Approximate values from a learned model for possibly hypothetical materials.

| Compound | Theory | Remark | Density [g/cm³] |
|---|---|---|---|
| amorphous Al64Si16Zn12La8 oxide | ML-r2SCAN+rVV10 | a learned potential made the glass | 3.57 |
| amorphous Ga44Sn37Zn19 oxide | ML-r2SCAN+rVV10 | a learned potential made the glass | 5.94 |
| a-(ZnO)0.514(ZrO2)0.317(Ga2O3)0.093(SnO2)0.077 | ML-r2SCAN+rVV10 | a learned potential made the glass | 5.57 |
| a-Zr11B33P56 | ML-DFT-r2SCAN | a learned potential made the glass | 4.05 |
| Fe55Ti21B24 metallic glass | ML-DFT-r2SCAN | a learned potential made the glass | 6.45 |
| amorphous S50Sn27Ta23 oxide | ML-r2SCAN+rVV10 | a learned potential made the glass | 4.73 |
| a-(Bi2O3)0.315(Nb2O5)0.298(ZrO2)0.387 | ML-r2SCAN+rVV10 | a learned potential made the glass | 6.37 |
| a-Si0.81Ti0.19O0.8N0.8 | ML-r2SCAN+rVV10 | a learned potential made the glass | 2.95 |
| amorphous Mo79Si13W8 oxide | ML-r2SCAN+rVV10 | a learned potential made the glass | 4.39 |
| a-Hf0.86Al0.07Mg0.07O0.758N0.758 | ML-r2SCAN+rVV10 | a learned potential made the glass | 9.41 |
| a-(B2O3)0.303(K2O)0.269(TiO2)0.319(Sc2O3)0.109 | ML-r2SCAN+rVV10 | a learned potential made the glass | 2.69 |
| a-(Ga2O3)0.852(HfO2)0.148 | ML-r2SCAN+rVV10 | a learned potential made the glass | 5.68 |
| Zr46Ni25Ti18P11 metallic glass | ML-DFT-r2SCAN | a learned potential made the glass | 6.51 |
| Ni82B18 metallic glass | ML-DFT-r2SCAN | a learned potential made the glass | 8.53 |
| amorphous Si63Al17N12Y8 oxynitride with 14% N | ML-r2SCAN+rVV10 | a learned potential made the glass | 2.95 |
| a-Ge50Te30S20 (at.%) | ML-r2SCAN+rVV10 | a learned potential made the glass | 4.88 |
| a-P0.85Al0.15O1.3N0.7 | ML-r2SCAN+rVV10 | a learned potential made the glass | 2.74 |
| a-Zr8Ge69As23 | ML-r2SCAN+rVV10 | a learned potential made the glass | 5.37 |
| a-(SiO2)0.726(Y2O3)0.274 | ML-r2SCAN+rVV10 | a learned potential made the glass | 3.69 |
| a-(HfO2)0.561(B2O3)0.252(Nb2O5)0.187 | ML-r2SCAN+rVV10 | a learned potential made the glass | 5.66 |
| amorphous Ta57Fe36Ti7 | ML-DFT-r2SCAN | a learned potential made the glass | 13.58 |
| a-(SiO2)0.857(B2O3)0.097(Al2O3)0.046 | ML-r2SCAN+rVV10 | a learned potential made the glass | 2.17 |
| a-Ge13Sb49Te38 | ML-r2SCAN+rVV10 | a learned potential made the glass | 5.91 |
| amorphous B oxynitride with 23% N | ML-r2SCAN+rVV10 | a learned potential made the glass | 2.05 |